Surrogate-model predictions

Within ML-estimated hybrid DFT (HSE06), the Hf_i–W_Hf pair in monoclinic hafnium dioxide in P21/c (remark: shallow levels aren't counted) is found to have an E(3+/2+) - E_VBM of 3.5 eV.